Estimated by a model fitted to DFT

P-3m1 HfTe2(0001) on Cmcm CaAg(010) by ML-predicted r2SCAN+rVV10 => work of interfacial separation 1.03 J m⁻²
F-43m GaN(100) on P-3m1 HfS2(0001) by ML-predicted r2SCAN+rVV10 => work of interfacial separation 0.62 J m⁻²
tetragonal LaCuOSe(100) on cubic PbS(100) by ML-predicted r2SCAN+rVV10 => work of interfacial separation 0.66 J m⁻²
cubic ZrRu(110) on cubic TaIr3(111) by ML-predicted r2SCAN+rVV10 => work of interfacial separation 5.1 J m⁻²
Pnma Ni3B(010) on Pm-3m YbPd(110) by ML-predicted r2SCAN+rVV10 => work of interfacial separation 3.04 J m⁻²
wurtzite CuI(10-10) on orthorhombic Sc2Te3(001) by ML-predicted r2SCAN+rVV10 => work of interfacial separation 0.32 J m⁻²
Al3Sc(111) deposited on BeAl2O4(101) by ML-predicted r2SCAN+rVV10 (remark: this method failed a lab check: a work of adhesion's change between two substrates) => work of separation (WoS) 1.43 J m⁻²
cubic Fe4N(110) on tetragonal HgCdTe2(112) [zincblende (110)] by ML-predicted r2SCAN+rVV10 (remark: this method failed a lab check: work of separation) => work of interfacial separation 1.72 J m⁻²
La(001) deposited on MgB-terminated MgB2(10−14) by ML-predicted r2SCAN+rVV10 (remark: this method has passed no lab check, and failed one on pairs that react) => work of separation (WoS) 2.39 J m⁻²
AuCu3-type TmIn3(110) on cubic Sc3InN(100) by ML-predicted r2SCAN+rVV10 => work of interfacial separation 2.08 J m⁻²
Fm-3m Al(111) on R-3m Sb(01-15) by ML-predicted r2SCAN+rVV10 => work of interfacial separation 0.79 J m⁻²
hexagonal Tc(10-11) on rhombohedral ZnSnF6(01-12) by ML-predicted r2SCAN+rVV10 (remark: this method failed a lab check: work of separation) => work of interfacial separation 0.85 J m⁻²
orthorhombic PtSi(101) on tetragonal CdZnTe2(100) [zincblende (110)] by ML-predicted r2SCAN+rVV10 (remark: this method failed a lab check: work of separation) => work of interfacial separation 1.11 J m⁻²
P4/mmm TiAlN2(001) [rock salt (100)] on Pbca PdSe2(001) by ML-predicted r2SCAN+rVV10 (remark: this method failed a lab check: work of separation) => work of interfacial separation 1.68 J m⁻²
fcc Pd(110) on trigonal Si3N4(10-10) by ML-predicted r2SCAN+rVV10 (remark: this method failed a lab check: work of separation) => work of interfacial separation 2.58 J m⁻²
cubic Co2MnGa(100) on oP10-CrB4(100) by ML-predicted r2SCAN+rVV10 => work of interfacial separation 5.64 J m⁻²
C15 HfMo2(110) on β-TeO3(01-12) by ML-predicted r2SCAN+rVV10 (remark: this method failed a lab check: work of separation) => work of interfacial separation 7.55 J m⁻²
hexagonal NbAu2(10-10) on orthorhombic PtSi(101) by ML-predicted r2SCAN+rVV10 => work of interfacial separation 3.75 J m⁻²
oP10-CrB4(001) on hexagonal ZnO(10-10) by ML-predicted r2SCAN+rVV10 (remark: this method failed a lab check: work of separation) => work of interfacial separation 2.16 J m⁻²
CuPd(110) deposited on Ta2C(01−11) by ML-predicted r2SCAN+rVV10 (remark: this method has passed no lab check, and failed one on pairs that react) => work of separation (WoS) 3.77 J m⁻²
P63mc GaN(10-10) on R-3c NdAlO3(10-11) by ML-predicted r2SCAN+rVV10 => work of interfacial separation 1.46 J m⁻²
cubic PdCu3(100) on C15 ZrW2(110) by ML-predicted r2SCAN+rVV10 => work of interfacial separation 4.34 J m⁻²
monoclinic Ta2O5(110) on monoclinic AlWO4(20-1) by ML-predicted r2SCAN+rVV10 => work of interfacial separation 0.65 J m⁻²
body-centered tetragonal In(110) on cubic Na2S(111) by ML-predicted r2SCAN+rVV10 (remark: this method failed a lab check: work of separation) => work of interfacial separation 0.37 J m⁻²